Values estimated by a neural network for real and hypothetical materials (not simulated directly).

formula  space group  case  method  remark  result
RuO2 (ruthenium dioxide)  No. 12  V_Ru, optimal growth conditions for forming the defect  ML-r2SCAN with HSE06 band edges  further charges may be stable  formation energy (E_F = E_g/2) 3.38 eV
Tl3AlP4  P-43m  P on Tl's site, in the growth that favours it most  ML-r2SCAN with HSE06 band edges  further charges may be stable  formation energy (E_F = E_g/2) 1.23 eV
BaSr4Au2O8  No. 139  N_O, optimal growth conditions for forming the defect  ML-r2SCAN with HSE06 band edges  further charges may be stable  formation energy (E_F = E_g/2) 4.56 eV
NaDySe2  R-3m  N on Se's site, in the growth that favours it most  ML-r2SCAN+rVV10 with HSE06 band edges  further charges may be stable  formation energy (E_F = E_g/2) 1.10 eV
ordered Sn0.5Ge0.5Te  No. 6  Se_i  an ML model of the study of a defect (r2SCAN+rVV10, against HSE06's band edges)  further charges may be stable  defect formation energy at mid-gap under the most favorable growth conditions 1.43 eV
Rh2O3  Pbcn  O vacancy, in the growth that favours it most  ML-r2SCAN with HSE06 band edges  further charges may be stable  formation energy (E_F = E_g/2) 1.51 eV
Y15In3Ga10O42  I4mm  interstitial O, in the growth that favours it most  ML-r2SCAN with HSE06 band edges  further charges may be stable  formation energy (E_F = E_g/2) 1.51 eV
CaCuP  No. 194  O_P, optimal growth conditions for forming the defect  ML-r2SCAN with HSE06 band edges  further charges may be stable  formation energy (E_F = E_g/2) 3.58 eV